Task: estimate the ML-r2SCAN result for amorphous Sc2O3/La2O3-doped SiO2 (16 mol% Sc2O3 and 2.4 mol% La2O3) (remark: a learned potential made the glass).
Answer: predicted gap with tail states 4.34 eV

Task: estimate the ML-r2SCAN result for Os3Sr on amorphous Al2O3 (remark: a learned potential made the glass; this method failed a lab check).
Answer: effective work function 3.30 eV

Q: What does an ML model of the study of a defect (r2SCAN, against HSE06's band edges) give for interstitial H in CoAs3 [Im-3] (remark: further charges may be stable)?
A: The defect's formation energy in mid-gap, under the growth that favours it is 1.45 eV.

Q: What does ML-r2SCAN give for Ta12NbCr3Fe11Ni9 [Pmma]?
A: The plasma frequency is 2.37 eV.

Task: estimate the ML-r2SCAN result for Rh3PdSn6Ga2Sr3 [P3m1].
Answer: shear modulus 27.3 GPa

Q: What does an ML model of a dielectric-dependent hybrid + SOC give for the β-(Al0.375Ga0.625)2O3/β-(Al0.75In0.25)2O3 interface, pseudomorphic on β-AlGaO3(001) (remark: this method failed a lab check)?
A: The hole barrier from the first layer into the second is 0.10 eV.

Task: estimate the ML-r2SCAN result for a (101)-oriented surface of PdPr2RaO5 [P4/mbm] (from the bulk band edges) (remark: 4f levels left out).
Answer: ionization energy 4.17 eV

Q: What does ML-r2SCAN, quasi-harmonic to first order give for Cu2La2O5 [Pna21]?
A: The mean linear thermal expansion at 300 K by r2SCAN is 8.7 10⁻⁶/K.

Q: What does ML-HSE06 give for LaAcTeH2S [P-3m1]?
A: The predicted band gap is 2.78 eV.

Task: estimate the ML model of a dielectric-dependent hybrid + SOC result for the Ba0.5Sr0.5ZrO3/PbTiO3 interface, pseudomorphic on Ba0.5Sr0.5HfO3(001) (remark: this method failed a lab check).
Answer: electron barrier from the first layer into the second -1.81 eV

Q: What does ML-r2SCAN give for a (241)-oriented surface of V6N5 [Cmmm]?
A: The surface energy is 1.70 J/m².

Q: What does ML-r2SCAN with hybrid band edges give for amorphous Nb0.7Hf0.3O2.35 on Si (remark: a learned potential made the glass; this method failed a lab check)?
A: The electron barrier is 0.34 eV.

Q: What does ML-RPBE give for a (001)-oriented surface of ThCu2Cs2S4 [C2/m]?
A: The adsorption energy of CO by RPBE is -0.15 eV.

Q: What does ML-r2SCAN give for an amorphous SiO2–HfO2 dielectric stack incorporating a layer of Al–Sc–O with cation fractions of 50% Al and 50% Sc (remark: a learned potential made the glass; this method failed a lab check; the HfO2 is largely crystalline)?
A: The threshold shift is -0.018 V.

Q: What does ML-r2SCAN+rVV10 give for TiN (001)/Li2O (111) (remark: this method failed a lab check)?
A: The work of separation is 0.74 J/m².

Task: estimate the ML-r2SCAN with HSE06 band edges result for interstitial H in InGaN2 [I-42d] (in the growth that favours it most) (remark: further charges may be stable).
Answer: formation energy with Fermi level in mid gap 0.53 eV